Estimates from a network trained on simulations for real and hypothetical materials (not first-principles results)

Formula & Functional & ρ_mass [g/cm³] \\
\hline
amorphous Y46La37Si17 oxynitride with 20% N & an ML model of a learned potential & 5.21 \\
amorphous Sc72Si17Ti11 oxide & an ML model of a learned potential & 3.61 \\
amorphous La68As32 oxynitride with 11% N & an ML model of a learned potential & 5.58 \\
amorphous Ge–Sb–Te–S (20 at.% Ge, 4 at.% Sb, 39 at.% Te and 37 at.% S) & an ML model of a learned potential & 4.18 \\